Machine-learning estimates, not calculations

Calculations on the NiSi (111)/TaN (10-11) [P-6m2] interface with ML-predicted r2SCAN+rVV10 yield an ideal work of separation of 3.96 J/m2.

Calculations on I4/mcm Ir3Si(101) on P63/mmc AlTi4N3(0001) with ML-predicted r2SCAN+rVV10 yield an ideal work of separation of 6.2 J/m2.

With ML-predicted r2SCAN+rVV10, we obtain for the YZn (111)/Y5Ge3 (10-10) interface an ideal work of separation of 2.32 J/m2.

With ML-predicted r2SCAN+rVV10, we obtain for the CaCd2As2 (0001)/Li2Te (111) interface an ideal work of separation of 0.87 J/m2.

Calculations on R-3m Bi(0001) on R-3m RbHoS2(11-20) with ML-predicted r2SCAN+rVV10 (remark: this method failed a lab check: work of separation) yield an ideal work of separation of 0.37 J/m2.

Calculations on the CuAl (10-1)/Hf5Te4 (110) interface with ML-predicted r2SCAN+rVV10 yield an ideal work of separation of 1.36 J/m2.

With ML-predicted r2SCAN+rVV10, we obtain for Pm-3m TiRu(100) on Cmmm BiTi8O7(010) an ideal work of separation of 3.59 J/m2.

Calculations on the α-W (110)/Pd7Se2 (10-1) interface with ML-predicted r2SCAN+rVV10 yield an ideal work of separation of 4.32 J/m2.

Calculations on the LaCu2 (10-11)/GaAs (110) interface with ML-predicted r2SCAN+rVV10 (remark: this method failed a lab check: work of separation) yield an ideal work of separation of 1.72 J/m2.

With ML-predicted r2SCAN+rVV10, we obtain for the NbAs2 (001)/MgPdF6 (01-12) interface (remark: this method failed a lab check: work of separation) an ideal work of separation of 4.68 J/m2.

Calculations on the MnAs (10-10)/W2B (101) interface with ML-predicted r2SCAN+rVV10 yield an ideal work of separation of 2.97 J/m2.

Calculations on the Lu (0001)/Ni3C (01-12) interface with ML-predicted r2SCAN+rVV10 yield an ideal work of separation of 4.35 J/m2.

Calculations on Fddd TiSi2(001) on Im-3m Li(110) with ML-predicted r2SCAN+rVV10 yield an ideal work of separation of 1.71 J/m2.

With ML-predicted r2SCAN+rVV10, we obtain for the BaZnO2 (01-12)/InP (110) interface an ideal work of separation of 1.12 J/m2.

With ML-predicted r2SCAN+rVV10, we obtain for the Ta (100)/CoSi2 (111) interface an ideal work of separation of 4.47 J/m2.

With ML-predicted r2SCAN+rVV10, we obtain for the Nb3Se4 (10-10)/Ag (100) interface an ideal work of separation of 1.24 J/m2.

Calculations on the RbHoS2 (0001)/K2PdCl4 (100) interface with ML-predicted r2SCAN+rVV10 yield an ideal work of separation of 0.75 J/m2.

With ML-predicted r2SCAN+rVV10, we obtain for the Ta3B2 (100)/BiO2 (111) interface (remark: this method failed a lab check: work of separation) an ideal work of separation of 6.03 J/m2.

Calculations on the LiZn (111)/IrSi (010) interface with ML-predicted r2SCAN+rVV10 yield an ideal work of separation of 2.5 J/m2.

Calculations on the NbIr (100)/Ni2Ge (100) interface with ML-predicted r2SCAN+rVV10 yield an ideal work of separation of 4.53 J/m2.

Calculations on the Al (111)/SnO2 (101) interface with ML-predicted r2SCAN+rVV10 (remark: this method failed a lab check: a work of adhesion's change between two substrates) yield an ideal work of separation of 3.51 J/m2.

Calculations on the SmRh (100)/Pd3Sn (111) interface with ML-predicted r2SCAN+rVV10 yield an ideal work of separation of 3.25 J/m2.

With ML-predicted r2SCAN+rVV10, we obtain for the TmAu (111)/DyH2 (111) interface an ideal work of separation of 1.73 J/m2.

Calculations on Pnnm CuSe2(101) on Cmcm SrSn(001) with ML-predicted r2SCAN+rVV10 yield an ideal work of separation of 1.62 J/m2.